Output of a DFT surrogate for materials that may not exist

[ML-r2SCAN+rVV10] CoGe(100) (C2/m) covered by LuNbO₄(010) (C2/c), coincidence cell 2 (remark: this method failed a lab check): work of separation (WoS) = 0.92 J/m^2
[ML-r2SCAN+rVV10 with HSE06 band edges] monolayer ZrSe3 on Cu(111) (remark: this method failed a lab check): electron injection barrier = 0.25 eV
[ML-r2SCAN+rVV10] arsenene monolayer on an Au(100) electrode: unrelaxed W_sep = 0.96 J/m^2
[ML-r2SCAN+rVV10] melt-quenched amorphous Si-Zr-O-N (cation ratio Si:Zr = 76:24, N/(N+O) = 0.63) (remark: a learned potential made the glass): ρ = 3.56 g/cm³